Surrogate-model predictions

Compound  Functional  Remark  Ideal work of separation [J/m²]
YPt2(111) on NbRh3(111)  ML-r2SCAN+rVV10  -  4.2
Ho(0001) on NdMg2(111)  ML-r2SCAN+rVV10  -  2.4
Ta2Te3(20-1) on FePd(101)  ML-r2SCAN+rVV10  -  1.2
ZnCN2(110) on TmOI(001)  ML-r2SCAN+rVV10  -  0.2
Pb(001) on Ta3N5(110) (pseudobrookite structure)  ML-r2SCAN+rVV10  this method failed its lab check  0.6
cubic TaN(100) on GdSb(100)  ML-r2SCAN+rVV10  -  2
Pd16S7(110) on Li3As(0001)  ML-r2SCAN+rVV10  this method failed a lab check: work of separation  1.8
CoSi2(111) on IrO2(100)  ML-r2SCAN+rVV10  -  3.7